A fitted model's guesses (not calculations).

V8GeMg9As6 (space group Pmm2), (001) surface plane / ML-RPBE / adsorption energy of atomic nitrogen at the GGA-RPBE level: -0.21 eV
Sc2HfZrAs4 (space group P2/m), (001) surface / ML-RPBE / adsorption energy of atomic sulfur at the GGA-RPBE level: -1.19 eV
intermetallic Ca3Al7Pd2Pt2 (space group P-1), (101) surface plane / ML-RPBE / adsorption energy of atomic oxygen at the GGA-RPBE level: -2.08 eV
intermetallic Ni43Au14In2 (space group P-3), (0001) surface plane / ML-DFT (r2SCAN) / ΔE_H* (r2SCAN): 0.02 eV
intermetallic Co24OsRh23 (space group Cm), (311) surface plane / ML-DFT (r2SCAN) / *H2O adsorption energy ΔE from r2SCAN: -0.63 eV
intermetallic IrAu3Ga8 (space group Pm-3m), (111) surface plane / an ML model of the study of adsorption in HSE06 (starting from r²SCAN's structures) / HSE06-calculated hydrogen adsorption energy ΔE_H: -0.09 eV
MgAl3Ga4 (space group I4/mmm), (101) surface / ML-RPBE / adsorption energy of atomic hydrogen at the GGA-RPBE level: 0.15 eV
LaPdSn5 (space group P4/mmm), (100) surface / an ML model of the study of adsorption in HSE06+D4 (starting from r²SCAN's structures) / energy of adsorption of OH from the D4-corrected HSE06 hybrid functional: -0.70 eV
NaInTe2 (sodium indium telluride) (space group I-42d), (110) surface plane / an ML model of the study of adsorption in HSE06 (starting from r²SCAN+rVV10's structures) / ΔE_ads(CO) at the HSE06 level: -0.14 eV
Na2Cu2S3 (sodium copper sulfide) (space group C2/m), (310) surface plane / an ML model of the study of adsorption in HSE06 (starting from r²SCAN's structures) / HSE06-calculated hydrogen adsorption energy ΔE_H: -0.35 eV
YFeSi (yttrium iron silicide) (space group Pnma), (101) surface plane / ML-DFT (r2SCAN) / ΔE_H* (r2SCAN): -1.08 eV
HfCa2 (space group P6/mmm), (20-21) surface / ML-DFT (r2SCAN) / *COOH adsorption energy ΔE from r2SCAN: -3.13 eV
intermetallic Sn3Pd (space group Pm-3m), (111) surface plane / ML-RPBE / adsorption energy of atomic hydrogen at the GGA-RPBE level: 0.40 eV
Pd5CdP (palladium cadmium phosphide) (space group P4/mmm), (221) surface plane / ML-DFT (r2SCAN) / ΔE_H* (r2SCAN): -0.58 eV
Li3Ge5 (lithium germanide) (space group Cmcm), (111) surface plane / ML-RPBE / *CO adsorption energy ΔE from RPBE: -0.27 eV
Na2In2Te3S (space group C2), (20-1) surface plane / ML-RPBE / *OH adsorption energy ΔE from RPBE: 0.52 eV
CdCoTe3 (cadmium cobalt telluride) (space group C2/m), (11-1) surface plane / ML-RPBE / adsorption energy of atomic chlorine at the GGA-RPBE level: 0.01 eV
YScGe2 (yttrium scandium germanide) (space group Pmc2_1), (010) surface plane / ML-DFT (r2SCAN) / ΔE_O* (r2SCAN): -1.87 eV
intermetallic MgAu2Y3 (space group Cmcm), (130) surface plane / an ML model of the study of adsorption in HSE06+D4 (starting from r²SCAN's structures) / H adsorption energy (HSE06+D4): -1.04 eV
Ho2Ni2Cd (space group Cmmm), (010) surface / an ML model of the study of adsorption in HSE06+D4 (starting from r²SCAN's structures) / O adsorption energy (HSE06+D4): -2.29 eV
Be7C2N2 (space group P-4m2), (201) surface plane / an ML model of the study of adsorption in HSE06+D4 (starting from r²SCAN's structures) / O adsorption energy (HSE06+D4): 0.13 eV
Ba2N3 (space group P63/mmc), (21-30) surface / ML-DFT (r2SCAN) / ΔE_H* (r2SCAN): -0.48 eV
GaW4S8 (space group F-43m), (110) surface / ML-RPBE / adsorption energy of atomic nitrogen at the GGA-RPBE level: 0.39 eV
intermetallic Sm2YIn4Pd (space group C2/m), (113) surface plane / ML-RPBE / *HCOO adsorption energy ΔE from RPBE: -2.85 eV
intermetallic FeRu4Ga3 (space group I4/mmm), (103) surface plane / ML-RPBE / adsorption energy of atomic hydrogen at the GGA-RPBE level: -0.55 eV
Hf3Ag3GeB6Pd10 (space group Fm-3m), (111) surface plane / ML-RPBE / adsorption energy of atomic hydrogen at the GGA-RPBE level: -0.35 eV
MgV3Se4 (magnesium vanadium selenide) (space group P-43m), (331) surface plane / ML-RPBE / adsorption energy of atomic hydrogen at the GGA-RPBE level: 0.05 eV
LuGa3SiC4 (space group P3m1), (11-20) surface plane / ML-DFT (r2SCAN) / *OH adsorption energy ΔE from r2SCAN: -1.71 eV
ScHf4P3 (scandium hafnium phosphide) (space group P6_3/mmc), (0001) surface plane / ML-RPBE / adsorption energy of atomic carbon at the GGA-RPBE level: 1.02 eV
intermetallic Ta2Ti2Ga9Co3 (space group P3m1), (10-10) surface plane / ML-RPBE / adsorption energy of atomic nitrogen at the GGA-RPBE level: -1.27 eV
Sc10ZnSi2C (space group P-31m), (0001) surface plane / an ML model of the study of adsorption in HSE06+D4 (starting from r²SCAN's structures) / F adsorption energy (HSE06+D4): -3.39 eV
ScTi8N11 (scandium titanium nitride) (space group P-1), (-221) surface plane / ML-DFT (r2SCAN) / ΔE_H* (r2SCAN): -0.62 eV